These calculated values have been blurred a little, so none is exact

c-Si, Al at a Si site paired with In in place of one Si atom
functional: approximate HSE06
transition level for -1/-2 relative to the VBM: 1.5 eV

beta-Si3N4, Mg replacing a Si atom next to a H atom at an interstitial site
functional: approximate HSE06
ε(0/-1) − E_V: 1.01 eV

tetragonal SrTiO3, nearest-neighbour pair of Mg on the Ti sublattice and Al on the Ti sublattice
functional: approximate HSE06
remark: sensitive to the host's soft mode; the perfect host can distort, which the reference lacks; the host may rearrange around Al_Ti–Mg_Ti(0)
0/-1 level, VBM-referenced: 0.26 eV

c-In2O3, C on the O sublattice and substitutional Zn on the In site side by side
functional: approximate HSE06
remark: C_O–Zn_In(+5) may not be converged
ε(+5/+3) referenced to the valence band edge: 2.02 eV

zinc-blende GaAs, complex of S substituting for As and a vacancy on the As sublattice at nearest-neighbour separation
functional: approximate HSE06
remark: the host may rearrange around S_As–v_As(0); S_As–v_As can rearrange into a lower defect
+2/0 charge-state transition energy above the VBM: 0.74 eV

2H-AlN, vacant N site beside a Ge_Al substitution
functional: approximate HSE06
+3/+2 level relative to the VBM: 0.35 eV